| compound | space group | system | functional | E_vac − E_VBM [eV] |
|---|---|---|---|---|
| Ba8In8O19 | Cm | (010) surface, from the bulk band edges | ML-HSE | 4.25 |
| monoclinic Ba4Cs3Fe2S14Sb2V | P21 | (001) surface plane, from the bulk band edges | ML-r2SCAN+rVV10 | 4.30 |